Properties predicted by machine learning for known or invented materials:

Within ML-HSE06, Tl7CuH10C7N6O4 [Pm] is found to have an estimated bandgap energy of 2.7 eV.
Within ML-G0W0 with spin-orbit coupling, Rb2NdTaNb2Mo2O16 [C2/m] (remark: 4f levels left out) is found to have an estimated bandgap energy of 4.8 eV.
CsY3Th2O9 [R-3m] was studied in ML-HSE06, where its estimated bandgap energy equals 4.9 eV.
CdSb4Te7 [P-3m1] was studied in ML-HSE06, where its estimated bandgap energy equals 0.3 eV.
Sr2Ag(PO4)2 [C2/m] was studied in ML-HSE06, where its estimated bandgap energy equals 2.1 eV.
Within ML-HSE06, Hg23Zn8FeSe32 [P-42m] is found to have an estimated bandgap energy of 0.3 eV.
K3GaS3 [P21/c] was studied in ML-HSE06, where its estimated bandgap energy equals 4.0 eV.
K4SiO4 [P21/c] was studied in ML-HSE06, where its estimated bandgap energy equals 4.7 eV.